Estimated by a model fitted to DFT

Within surrogate HSE06, a Ba–Ag defect pair (Ba_La–Ag_Al) in rhombohedral perovskite lanthanum aluminium oxide is found to have an E_b for (Ag_Al-Ba_La) (q = -3) from Ag_Al (q = -2) + Ba_La (q = -1) (positive if bound) of -0.2 eV. Within ML-HSE06, an As–Al defect pair (As_O–Al_Hf) in monoclinic hafnium(IV) oxide is found to have an E_b for (Al_Hf-As_O) (q = +6) from Al_Hf (q = -1) + As_O (q = +7) (positive if bound) of 3.83 eV. Within ML-HSE06, a Na–Mg defect pair (Na_Al–Mg_Al) in wurtzite aluminium nitride in P63mc, No. 186 is found to have an E_b for (Mg_Al-Na_Al) (q = +1) from Mg_Al (q = 0) + Na_Al (q = +1) (positive if bound) of 0.49 eV. A Na–Ti defect pair (Na_i–Ti_Hf) in monoclinic ordered Hf0.5Zr0.5O2 in Pc, No. 7 (an ordered alloy) was studied in ML-predicted HSE06, where its E_b for (Ti_Hf-Na_i) (q = -1) from Ti_Hf (q = -2) + Na_i (q = +1) (positive if bound) equals 0.88 eV. A Ti–Al defect pair (Ti_Ga–Al_Ga) in monoclinic indium gallium zinc oxide (InGaZnO4) in P2/m, No. 10 (an ordered alloy) was studied in ML-estimated HSE06, where its E_b for neutral defects (positive if bound) equals 0.04 eV. Within ML-HSE06, a Sr–S defect pair (Sr_Si–S_N) in beta-trisilicon tetranitride is found to have an E_b for Fermi energy at mid-gap (positive if bound) of 1.92 eV. A Ga–Ag defect pair (Ga_As–Ag_Ga) in zinc-blende gallium monoarsenide in F-43m, No. 216 was studied in ML-predicted HSE06, where its E_b for (Ag_Ga-Ga_As) (q = 0) from Ag_Ga (q = 0) + Ga_As (q = 0) (positive if bound) equals 1.31 eV. Within ML-predicted HSE06, a Mn–Hf defect pair (Mn_Ga–Hf_Ga) in wurtzite gallium mononitride is found to have an E_b for (Hf_Ga-Mn_Ga) (q = 0) from Hf_Ga (q = +1) + Mn_Ga (q = -1) (positive if bound) of 0.62 eV. Within estimated HSE06, a vacancy–Ca defect pair (v_Ga–Ca_Ga) in beta-gallium sesquioxide is found to have an E_b for (Ca_Ga-v_Ga) (q = -4) from Ca_Ga (q = -1) + v_Ga (q = -3) (positive if bound) of -0.66 eV. A La–C defect pair (La_Ti–C_Ti) in anatase (titanium(IV) oxide) was studied in estimated HSE06, where its E_b for neutral defects (positive if bound) equals 1.08 eV. Within ML-predicted HSE06, a Zn–Ta defect pair (Zn_i–Ta_Zn) in B4 zinc monoxide is found to have an E_b for (Ta_Zn-Zn_i) (q = +2) from Ta_Zn (q = +1) + Zn_i (q = +2) + e⁻ (positive if bound) of -0.19 eV. Cl on O's site next to S on O's site in alpha-Al2O3 in R-3c was studied in ML-HSE06, where its E_b for neutral defects (positive if bound) equals 0.43 eV. Br on O's site next to Ge on Mg's site in MgO in Fm-3m was studied in estimated HSE06, where its E_b for (Br_O-Ge_Mg) (q = -1) from Br_O (q = +1) + Ge_Mg (q = -2) (positive if bound) equals 1.88 eV. A Mn–Mo defect pair (Mn_i–Mo_Ge) in α-quartz germanium(IV) oxide in P3121, No. 152 was studied in surrogate HSE06, where its E_b for Fermi energy at mid-gap (positive if bound) equals 0.3 eV. Within ML-predicted HSE06, an In–B defect pair (In_Ge–B_Si) in zinc-blende Si0.5Ge0.5 in F-43m, No. 216 (an ordered alloy) is found to have an E_b for neutral defects (positive if bound) of -0.28 eV. Within surrogate HSE06, a Na–O defect pair (Na_i–O_P) in ZB indium monophosphide is found to have an E_b for (O_P-Na_i) (q = +1) from O_P (q = 0) + Na_i (q = +1) (positive if bound) of 0.22 eV.